{"compound": "Sr3Bi2P4", "space_group": "C2/c", "system": "P_i", "method": "ML-HSE", "remark": "further charges may be stable", "transition level above valence band (0/-1) [eV]": 0.5}
{"compound": "Rb2Te3", "space_group": "Pnma", "system": "interstitial H", "method": "ML-r²SCAN+rVV10 with HSE06 band edges", "remark": "further charges may be stable", "transition level above valence band (0/-1) [eV]": 0.8}
{"compound": "BiMnO(AsO4)", "space_group": "P-1", "method": "ML-r²SCAN+U", "predicted band gap [eV]": 2.8}
{"compound": "ML MoTe2 contacted by graphite", "method": "ML-r²SCAN+rVV10 with HSE06 band edges", "remark": "this method failed a lab check", "electron barrier [eV]": 0.8}